Estimates, from a fitted model

For each compound: ML-estimated melting point [K]; ML-estimated Young modulus [gigapascals]; ML-estimated formation enthalpy [eV/atom]
Dy$_{26}$Ir$_{8}$P$_{9}$: 1716, 104, -1.07
P$_{0.96}$C$_{0.04}$: 700, 39.4, 0.05
GdCd$_{3}$: 1181, 65, -0.32
Al$_{8}$Cu$_{3}$: 960, 132, -0.14
Zr$_{11}$Si$_{10}$: 2660, 247, -1.02
Pb2SeBr2: 830, 30.7, -0.75
Fe$_{2}$Se: 1171, 79, -0.20
Cs$_{2}$SnHg$_{3}$GeSe$_{8}$: 883, 26.6, -0.61
Cs$_{2}$Sn(AsSe$_{3}$)$_{2}$ [No. 147]: 774, 24.7, -0.65
Se$_{12}$Cl$_{13}$: 286, 11.9, -0.27
lead disulfide: 1021, 63, -0.36
SGeO$_{3}$: 663, 40.1, -1.43
CsTlO$_{2}$: 1235, 65, -1.13
In$_{2}$Gd$_{3}$O$_{2}$ [No. 12]: 1731, 100, -2.03
Fe$_{5}$N$_{3}$: 1484, 225, -0.15
RuGe2 [Fm-3m]: 1494, 210, -0.25
CdNi$_{2}$ [No. 227]: 1259, 136, -0.03
AuMg$_{4}$Mn: 986, 83, -0.21
TlI3: 487, 15.2, -0.34
AsSe$_{2}$: 634, 28.0, -0.11
YSr [No. 225]: 1208, 27.8, 0.00
K$_{3}$LaCl$_{6}$: 939, 20.8, -2.43
K2ZnSiS4: 1141, 32.9, -1.27
Dy$_{2}$AgCl$_{7}$ [No. 14]: 795, 30.3, -2.17
Ge4Hf2Pd3: 1514, 164, -0.71
Zn$_{6}$GaAs$_{5}$: 1276, 87, -0.30
KTaFe$_{2}$O$_{6}$: 1710, 158, -2.30
SmCd2PO6: 1712, 118, -2.52
NaCa$_{2}$ [No. 191]: 728, 14.3, -0.03
caesium selenide: 919, 15.3, -1.32
TlBi$_{0.82}$Sb$_{0.18}$Te$_{2}$: 907, 50, -0.25
K$_{2}$Rb$_{2}$Co$_{2}$SnCl$_{12}$: 690, 20.5, -1.63